Estimated by a model fitted to DFT

formula	functional	remark	work of separation W_sep [J/m^2]
hexagonal Os(0001) on a hexagonal La(0001) substrate	ML-predicted r2SCAN+rVV10	-	3.7
cubic Co(111) on a trigonal SiO2(10-10) substrate	ML-predicted r2SCAN+rVV10	this method failed a lab check: work of separation	2.6
tetragonal SnO(001) on a cubic SrN2O6(100) substrate	ML-predicted r2SCAN+rVV10	-	0.2
Hf(0001) on GaN(11−20) (wurtzite structure)	ML-predicted r2SCAN+rVV10	this method failed its lab check	3.3
tetragonal NbPd3(001) on an orthorhombic PtF4(010) substrate	ML-predicted r2SCAN+rVV10	this method failed a lab check: work of separation	4.3
hexagonal LaZn5(10-10) on a cubic GdSb(100) substrate	ML-predicted r2SCAN+rVV10	-	1.6
Pnma SrCaGe(100) on F-43m BAs(100)	ML-predicted r2SCAN+rVV10	-	1.5
cubic YZn(100) on a cubic BaSe(100) substrate	ML-predicted r2SCAN+rVV10	this method failed a lab check: work of separation	0.8
rock salt-type ZrN(110)/Sr(111) interface	ML-predicted r2SCAN+rVV10	this method has passed no lab check, and failed one on pairs that react	1.9
tetragonal CoPt(001) on a rhombohedral LaCuO2(01-12) substrate	ML-predicted r2SCAN+rVV10	this method failed a lab check: work of separation	1.6
Cmcm CrB(010) on Fm-3m SrSe(100)	ML-predicted r2SCAN+rVV10	this method failed a lab check: work of separation	1.4
monoclinic NbAs2(20-1) on a cubic V(110) substrate	ML-predicted r2SCAN+rVV10	-	3.9
P63/mmc La(0001) on R-3c CaCO3(0001)	ML-predicted r2SCAN+rVV10	this method failed a lab check: work of separation	0.8
cubic MgAu(110) on a hexagonal CdBr2(0001) substrate	ML-predicted r2SCAN+rVV10	this method failed a lab check: work of separation	0.3
rock salt-type VC(001)/Ba(110) interface	ML-predicted r2SCAN+rVV10	this method has passed no lab check, and failed one on pairs that react	1.6
rock salt-type VC(110)/Ni(001) interface	ML-predicted r2SCAN+rVV10	this method has passed no lab check, and failed one on pairs that react	4.8